Task: estimate the ML-r²SCAN result for Mn5Bi3 (P63/mcm, no. 193).
Answer: orientation-averaged linear expansion coefficient α(300 K) 20.1 ppm/K

Task: estimate the ML-r²SCAN result for Li2BiPuO6 (R-3, no. 148).
Answer: bulk elastic modulus 92 GPa

Task: estimate the ML-r2SCAN+rVV10 result for a (20-1)-oriented surface of lanthanum oxide (C2/m, no. 12).
Answer: E_vac − E_VBM 5.63 eV

Q: What does ML-r²SCAN give for MgZn14Ga (Amm2, no. 38)?
A: The ω_p is 7.56 eV.

Q: What does ML-r²SCAN give for a (001)-oriented surface of Sr13Ge14O (C2/m, no. 12)?
A: The E_surf is 0.60 J/m2.

Task: estimate the ML-r2SCAN with HSE06 band edges result for a TiNi3/Si(110) stack (remark: this method failed a lab check).
Answer: electron injection barrier 0.50 eV

Q: What does ML-r²SCAN give for a (010)-oriented surface of Y2ZrN3 (Immm, no. 71)?
A: The energy of fluorine adsorption with the regularized-restored SCAN (r²SCAN) functional is -2.58 eV.

Task: estimate the ML-r²SCAN result for La6Hf4Zr25C32 (C2/m, no. 12).
Answer: ω_p 2.62 eV